{"formula": "P63/mmc MnBi(10-10) on P63/mmc MoS2(0001), fit 2", "xc": "ML-r2SCAN+rVV10 with HSE06 band edges", "remark": "this method failed a lab check", "ΦBp [eV]": 0.97}
{"formula": "scheelite-type CaWO4(112) covered by cubic NdSe(100)", "xc": "ML-r2SCAN+rVV10 with HSE06 band edges", "remark": "this method failed a lab check; 4f levels left out", "ΦBp [eV]": 5.17}
{"formula": "orthorhombic Sr3As4(110) covered by orthorhombic IrGe(101)", "xc": "ML-r2SCAN+rVV10 with HSE06 band edges", "remark": "this method failed a lab check", "ΦBp [eV]": 0.62}
{"formula": "cubic ThO2(111) covered by tetragonal Ta2Se(001)", "xc": "ML-r2SCAN+rVV10 with HSE06 band edges", "remark": "this method failed a lab check", "ΦBp [eV]": 2.94}
{"formula": "InSe(0001) [P6_3/mmc] covered by NaCl-type GdSb(100)", "xc": "ML-r2SCAN+rVV10 with HSE06 band edges", "remark": "this method failed a lab check; 4f levels left out", "ΦBp [eV]": 1.37}
{"formula": "cubic InSb(110) covered by hexagonal MoP(10-10)", "xc": "ML-r2SCAN+rVV10 with HSE06 band edges", "remark": "this method failed a lab check", "ΦBp [eV]": 0.36}
{"formula": "P21/c Co2Al9(101) on I4/mmm Bi2O2Te(103)", "xc": "ML-r2SCAN+rVV10 with HSE06 band edges", "remark": "this method failed a lab check", "ΦBp [eV]": 0.67}
{"formula": "FeS(10-12) [P6_3/mmc] covered by CrB-type NiB(111)", "xc": "ML-r2SCAN+rVV10 with HSE06 band edges", "remark": "this method failed a lab check", "ΦBp [eV]": 0.78}
{"formula": "orthorhombic CaZrO3(100) covered by hexagonal NbN(10-10)", "xc": "ML-r2SCAN+rVV10 with HSE06 band edges", "remark": "this method failed a lab check", "ΦBp [eV]": 3.53}
{"formula": "P6/mmm YSi2(10-10) on P-3m1 CaMg2Sb2(0001)", "xc": "ML-r2SCAN+rVV10 with HSE06 band edges", "remark": "this method failed a lab check", "ΦBp [eV]": 0.14}
{"formula": "cubic NaCl(100) covered by orthorhombic IrSi(011)", "xc": "ML-r2SCAN+rVV10 with HSE06 band edges", "remark": "this method failed a lab check", "ΦBp [eV]": 3.74}
{"formula": "rhombohedral ZnGeO3(0001) covered by tetragonal Nb3B2(100)", "xc": "ML-r2SCAN+rVV10 with HSE06 band edges", "remark": "this method failed a lab check", "ΦBp [eV]": 4.17}
{"formula": "rhombohedral B6As(01-12) covered by CaF2-type NiSi2(110)", "xc": "ML-r2SCAN+rVV10 with HSE06 band edges", "remark": "this method failed a lab check", "ΦBp [eV]": 2.06}
{"formula": "wurtzite-stannite Cu2CdSiSe4(110) covered by cubic YP(100)", "xc": "ML-r2SCAN+rVV10 with HSE06 band edges", "remark": "this method failed a lab check", "ΦBp [eV]": 0.94}
{"formula": "trigonal BaMg2As2(0001) covered by cubic CoSi(111)", "xc": "ML-r2SCAN+rVV10 with HSE06 band edges", "remark": "this method failed a lab check", "ΦBp [eV]": 1.02}
{"formula": "chalcopyrite AgGaTe2(110) covered by cubic Mo3Ga(110)", "xc": "ML-r2SCAN+rVV10 with HSE06 band edges", "remark": "this method failed a lab check", "ΦBp [eV]": 0.59}